Machine-learning estimates for real and hypothetical materials (not simulated directly):

amorphous 46SiO$_{2}$·28PbO·26SrO | ML-r2SCAN with HSE06's shift (remark: a learned potential made the glass; this method failed a lab check) | predicted Tauc gap 3.96 eV
Pt$_{3}$Re/a-Al$_{2}$O$_{3}$ interface, with 7 O/nm² at the interface | ML-r2SCAN meta-GGA (remark: a learned potential made the glass) | unrelaxed work of separation 1.82 J/m²
K$_{8}$LiAg$_{3}$Te$_{2}$Au$_{6}$ (001) surface [Immm] | ML-r2SCAN meta-GGA | adsorption energy of CO by r2SCAN -0.33 eV
CaV2O6 [C2/m], interstitial O | ML-HSE06 hybrid DFT (remark: further charges may be stable) | transition level above valence band (+1/0) 1.70 eV
MnIr$_{4}$Ga$_{5}$ [P4/mmm] | ML-r2SCAN meta-GGA | bulk modulus 202 GPa
Os(0001)/rutile-type MgF$_{2}$(100) interface | ML-r2SCAN+rVV10 with HSE06 band edges | electron barrier 3.25 eV
SrPd$_{2}$(111) (Fd$\bar{3}$m) grown on CuSbS$_{2}$(001) (Pnma) | ML-r2SCAN+rVV10 (remark: this method failed a lab check) | work of separation 1.91 J/m²
SiS2 [P21/c], F on S's site, in the growth that favours it most | ML-r2SCAN with HSE06 band edges (remark: further charges may be stable) | formation energy with Fermi level in mid gap 1.60 eV
AcSc3Si3B5 [P-3m1], (01-13) surface | ML-r2SCAN+rVV10 | work function 3.56 eV
Au3SnP7 [P21/m], C on P's site | ML-r2SCAN with HSE06 band edges (remark: further charges may be stable) | transition level above valence band (0/-1) 0.03 eV
CaAg$_{2}$Cu$_{8}$ [C2/m] | ML-r2SCAN meta-GGA | plasma frequency 5.98 eV
MgF$_{2}$(101) (P4$_{2}$/mnm) grown on Pt$_{3}$Te$_{4}$(0001) (R$\bar{3}$m) | ML-r2SCAN+rVV10 (remark: this method failed a lab check) | work of separation 0.32 J/m²
Ga$_{0.8125}$In$_{0.1875}$As–ZnTe heterointerface on a (001) Zn$_{0.25}$Cd$_{0.75}$Se substrate | ML-HSE06 with spin–orbit coupling (remark: this method failed a lab check) | electron barrier from the first layer into the second 1.34 eV
PtIn$_{2}$ deposited on β-Ga$_{2}$O$_{3}$(100) | ML-r2SCAN with HSE06 band edges (remark: this method failed a lab check) | electron barrier 0.48 eV
TiNb4Mo3 [Fmmm] | ML-r2SCAN meta-GGA | bulk modulus 198 GPa
ZrIr$_{3}$(100) (Pm$\bar{3}$m) grown on MgS(100) (Fm$\bar{3}$m) | ML-r2SCAN+rVV10 (remark: this method failed a lab check) | work of separation 2.00 J/m²
Mg(0001) (P6$_{3}$/mmc) on a KBr(110) (Fm$\bar{3}$m) substrate, lattice match 3 | ML-r2SCAN+rVV10 with HSE06 band edges (remark: this method failed a lab check) | electron barrier 1.85 eV
Sc$_{3}$TaBiSi [C2] | ML-r2SCAN meta-GGA | bulk modulus 92 GPa
Cd$_{0.1875}$Mg$_{0.8125}$S$_{0.6875}$Se$_{0.3125}$–Zn$_{0.875}$Mg$_{0.125}$Se$_{0.75}$Te$_{0.25}$ heterointerface on a (110) GaAs substrate | ML-HSE06 with spin–orbit coupling (remark: this method failed a lab check) | electron barrier from the first layer into the second -0.06 eV
amorphous 51.9ZrO$_{2}$·19.1Ta$_{2}$O$_{5}$·24.7MgO·4.3Al$_{2}$O$_{3}$ | ML-r2SCAN with HSE06's shift (remark: a learned potential made the glass; this method failed a lab check) | predicted Tauc gap 4.97 eV
cadmium(II) selenide [F$\bar{4}$3m] | an ML model of an optimally tuned hybrid with spin-orbit coupling | predicted band gap 1.78 eV
solid solution of sulfur in nickel at a temperature of 500 K | ML-r2SCAN meta-GGA | free energy of segregation to grain boundaries -1.26 eV
stannous sulfide [Cmcm], point defect $\mathrm{B_{i}}$ | an ML model of the study of a defect (r2SCAN+rVV10, against HSE06's band edges) (remark: further charges may be stable) | defect's formation energy in mid-gap, under the growth that favours it 2.07 eV
monolayer WSSe (Se side down) on TiS2 | ML-r2SCAN+rVV10 with HSE06 band edges (remark: this method failed a lab check) | electron barrier 2.02 eV
Fm-3m Au(110) on Fm-3m GeH2(111), fit 2 | ML-r2SCAN+rVV10 with HSE06 band edges (remark: this method failed a lab check) | electron barrier 1.10 eV
ordered Ba$_{2}$CdAs$_{1.5}$P$_{0.5}$ [C2] | ML-r2SCAN+rVV10 | mean lattice thermal conductivity with one isotope of each element at 300 K by the Boltzmann equation in r2SCAN 1.14 W/(m K)
ordered InAs$_{0.75}$P$_{0.25}$ (100) surface [Pmm2] | ML-r2SCAN+rVV10 | surface energy 0.76 J/m²
La2AgIn [Fm-3m] | ML-r2SCAN meta-GGA | predicted band gap 0.00 eV
Zr4W5Mo3 [R-3m] | ML-r2SCAN meta-GGA | predicted band gap 0.00 eV
sodium pentazolate (001) surface [Cmcm] | ML-r2SCAN meta-GGA | ionization energy 6.32 eV
SiO$_{2}$/HfO$_{2}$ (amorphous, dipole layer: Tl oxide, cation dose: 3.6×10¹⁴/cm²) | ML-r2SCAN meta-GGA (remark: a learned potential made the glass; this method failed a lab check; the HfO2 is largely crystalline) | threshold shift -1.157 V
InSb$_{0.625}$P$_{0.375}$–Al$_{0.4375}$In$_{0.5625}$Sb heterointerface on a (001) In$_{0.75}$Al$_{0.25}$As substrate | ML-HSE06 with spin–orbit coupling (remark: this method failed a lab check) | hole barrier from the first layer into the second -0.12 eV